{"formula": "amorphous Si49La41Hf10 oxide", "xc": "ML-r2SCAN+rVV10", "remark": "a learned potential made the glass", "Young's modulus [GPa]": 80}